Estimates, from a fitted model

# ML-estimated bandgap [electron volts]; ML-estimated heat conductivity [W/(m K)]; ML-estimated bulk modulus [GPa]
Sn4SBr6: 2.63, 0.52, 21
Al₃₂Ir₆S₂₁: 1.83, 6.9, 90
Ce0.8Nd0.2O1.85: 3.19, 6.3, 180
Hg₃AsSe₃.₂₅S₀.₇₅I: 2.11, 0.310, 26
Na₀.₇Li₀.₃AsSe₂: 1.70, 0.81, 23
VSb₁.₈Ir₀.₂O₅: 1.70, 1.81, 40
Rb2ZnBr2Cl2 (Cmce): 5.22, 0.63, 15
Ba2MnAg1.86Se1.96Ti0.04O2: 1.23, 1.16, 60
orthorhombic PrPS₂O₈ (Aem2): 6.30, 1.85, 50
Cs₄Re(PSe₃)₄: 1.73, 0.62, 14
Sn₀.₉₇Ti₀.₀₃S₂: 2.06, 3.61, 30
SrLiPSe₄: 2.59, 1.17, 29
Mg₀.₇Mn₀.₃Se: 3.19, 2.45, 55
Cs₂Ti₀.₀₇Sn₀.₉₃I₆: 1.15, 0.392, 10
Te0.92S0.08: 0.49, 1.19, 20
Cs₃PMo₃O₁₃: 3.12, 1.16, 30
SiC₀.₉Ge₀.₁: 2.64, 106, 200
Mg₂As₁.₈₂P₀.₁₈O₇: 5.66, 4.35, 110
tetragonal CdBBrO₂ (I4/mmm): 4.14, 2.73, 62
Nd₄Si₃S₆O₆: 3.76, 1.83, 80
Li₀.₆Mg₀.₅Ge₁.₅Ga₀.₄N₃: 3.79, 11.7, 140
CaZrSiO₅: 5.95, 3.95, 120
In1.8Cu0.2Se2.9: 1.24, 1.71, 35
Zn₀.₉₇Ga₀.₀₃P₀.₀₅Se₀.₉₅: 2.49, 6.4, 64
CuAgS₄: 1.32, 3.35, 61
RbBa₄Ga₅Te₁₂: 1.37, 0.59, 22
PrPbIO2: 3.17, 1.23, 47
Cl₃GaO₉: 6.68, 2.15, 22
BaTiGe2O7 (C2): 3.87, 1.79, 90
Cs3Sb1.87In0.13Cl9: 2.91, 0.394, 13
YAsS₄: 2.43, 2.43, 44
CsLa2Ag3Se5: 1.90, 0.52, 40